Surrogate-model predictions

Q: What does ML-DFT-HSE06 give for Ge on Si's site next to interstitial Na in 4H-SiC [P63mc]?
A: The E_bind (Fermi energy at the conduction band edge, positive = bound) is 0.09 eV.